Surrogate-model predictions

| formula | functional | remark | W_sep [J/m2] |
|---|---|---|---|
| AlB2(10-11)/ZnWO4(110) interface | estimated r2SCAN+rVV10 | this method failed a lab check: work of separation | 1.43 |